Task: estimate the ML-r2SCAN+rVV10 with HSE06 band edges result for the Cd(101̄0)/monolayer MoSi₂N₄ junction (remark: this method failed a lab check).
Answer: Schottky barrier Φn 0.32 eV

Task: estimate the ML-GGA-PBEsol result for lanthanum iridium arsenide (La₂IrAs₂) [C2/m, #12].
Answer: intrinsic resistivity at 300 K 138 micro-ohm cm

Task: estimate the ML-r²SCAN result for intermetallic UAu₂Sn [I4/mmm, #139].
Answer: Drude plasma frequency 3.78 eV

Task: estimate the ML-r2SCAN+rVV10 with HSE06 band edges result for K(110) on MgO(110) (rock salt structure).
Answer: Schottky barrier Φn 2.41 eV

Task: estimate the ML-r2SCAN with hybrid band edges result for amorphous Ta0.7La0.3Se1.6N0.4 on 4H-SiC (remark: a learned potential made the glass; this method failed a lab check).
Answer: conduction-edge offset (insulator minus the semiconductor) 0.14 eV

Task: estimate the ML-r2SCAN+rVV10 result for bismuth niobium oxide (BiNbO₄) [P3₁21, #152] (remark: without LO-TO splitting).
Answer: ω_max(Γ) 889 cm^-1

Task: estimate the ML-r²SCAN result for Sm2S2(CN2) [P-3m1] (at 300 K).
Answer: κ_lat without phonon-isotope scattering 6.6 W/mK

Task: estimate the ML-r2SCAN+rVV10 result for a-Ge₃₃Sb₂₆Se₄₁ (remark: a learned potential made the glass).
Answer: formation energy -0.06 eV/atom

Q: What does ML-G0W0 with spin-orbit coupling give for Cs3SbO [Cm]?
A: The estimated band-gap energy is 1.93 eV.

Task: estimate the ML-r2SCAN+rVV10 with HSE06 band edges result for ZrS₃(001) covered by Ta₂Se₃(101̄) (remark: this method failed a lab check).
Answer: Schottky barrier Φn 0.28 eV

Q: What does an ML model of the study of adsorption in HSE06 (starting from r2SCAN's structures) give for a (112) slab of lithium platinum antimonide (Li₃Pt₃Sb₂) [Cmcm, #63]?
A: The hydrogen adsorption energy calculated with the HSE06 hybrid functional is -0.59 eV.

Task: estimate the ML-r2SCAN+rVV10 result for a (201̄) slab of aluminum telluride (Al₂Te₃) [Cc, #9].
Answer: surface formation energy 0.47 J/m^2

Task: estimate the ML-GGA-PBEsol result for scandium gallium sulfide (Sc₄GaS₂) [Cmcm, #63].
Answer: intrinsic resistivity at 300 K 82 micro-ohm cm

Task: estimate the ML-DD-RSH-CAM result for an oxygen vacancy in gallium titanium vanadium oxide (GaTi₆VO₁₆) [Pm, #6] (remark: further charges may be stable).
Answer: acceptor level (0/−) above Ev 3.83 eV

Task: estimate the ML-r2SCAN+rVV10 with HSE06 band edges result for the Nb₂CS₂/monolayer MoSe₂ junction (remark: this method failed a lab check).
Answer: Schottky barrier Φn 1.64 eV

Task: estimate the ML-r²SCAN result for a-BaO-HfO₂-Ta₂O₅ (33.3 mol% HfO₂ and 11.1 mol% Ta₂O₅, balance BaO) (remark: a learned potential made the glass).
Answer: DC dielectric constant 14.8